Estimated by a model fitted to DFT

With surrogate r²SCAN+rVV10, we obtain for P6/mmm ScB2(10-11) on P4/nmm AcOCl(001) (remark: this method failed a lab check: work of separation) a W_sep of 0.47 J/m2. With surrogate r²SCAN+rVV10, we obtain for a LaTe(100) [Fm3̄m]/ScPtSb(110) [F4̄3m] stack (remark: this method failed a lab check: work of separation) a W_sep of 1.27 J/m2.